In0.5625Al0.4375As0.4375Sb0.5625/GaAs0.4375Sb0.5625 on In0.8125Al0.1875As(001)
functional: ML-HSE06+SOC
remark: this method failed a lab check
VBO (In0.5625Al0.4375As0.4375Sb0.5625 relative to GaAs0.4375Sb0.5625): -0.13 eV

I-42d CuGaSe2(110) on R-3m RbDyO2(0001)
functional: ML-r2SCAN+rVV10
remark: this method failed a lab check
W_sep: 0.31 J/m2

Pd13S2 [P2/c, No. 13], (100) slab
functional: ML-RPBE
ΔE_ads(OOH) at the RPBE level: 3.95 eV

Ba2HgSe2 [Cmcm, No. 63], (110) slab
functional: ML-r²SCAN
ionization potential (IP): 4.14 eV

CaLaAgO3 [P2_1, No. 4], absolute temperature 300 K
functional: ML-r²SCAN
isotopically pure κph: 3.3 W/m·K

P-3m1 Ni2In3(01-11) on Fm-3m TiN(100)
functional: ML-r2SCAN+rVV10
remark: this method failed a lab check
W_sep: 1.31 J/m2

tetragonal Cu2ZnSiTe4(103) contacted by cubic aluminum(100)
functional: ML-r2SCAN+rVV10 with HSE06 band edges
remark: this method failed a lab check
n-SBH: 0.49 eV

BiCd2GaO6 [P21/c]
functional: an ML model of an optimally tuned hybrid with spin-orbit coupling
predicted Eg: 1.85 eV